At the ML-DFT (r2SCAN) level, monoclinic Rb4LaMn3S6O4 (Pm, No. 6) shows a crystal density of 3.44 g/cm^3. According to ML-DFT (r2SCAN), hexagonal Al2Zn6Co4Ni3Ir5 (P63/mmc, No. 194) has a crystal density of 11.8 g/cm^3. At the ML-DFT (r2SCAN) level, tetragonal SrMg8Ni4 (I4/mmm, No. 139) shows a crystal density of 3.59 g/cm^3. At the ML-DFT (r2SCAN) level, orthorhombic TeHfCaO6 (Pna21, No. 33) shows a crystal density of 6.51 g/cm^3. According to ML-DFT (r2SCAN), orthorhombic Sc2NiSnSe6 (Pnma, No. 62) has a crystal density of 5.18 g/cm^3. According to ML-r2SCAN+rVV10, orthorhombic Cs2HgGeTeSe3 (I222, No. 23) has a crystal density of 5.35 g/cm^3. According to ML-r2SCAN+U, triclinic CaNi2O4 (P-1, No. 2) has a crystal density of 4.69 g/cm^3. According to ML-DFT (r2SCAN), trigonal La2Pt4ZnAg (P-3m1, No. 164) has a crystal density of 12.3 g/cm^3. According to ML-DFT (r2SCAN), hexagonal Hf3TaGe4C8 (P63/mmc, No. 194) has a crystal density of 9.7 g/cm^3. At the ML-DFT (r2SCAN) level, AgIn3Sn2 (Cmmm) shows a crystal density of 7.66 g/cm^3. According to ML-DFT (r2SCAN), cubic Cd2TiO4 (Fd-3m, No. 227) has a crystal density of 6.04 g/cm^3. At the ML-r2SCAN+rVV10 level, monoclinic Cs4ZnP2 (P21, No. 4) shows a crystal density of 3.90 g/cm^3.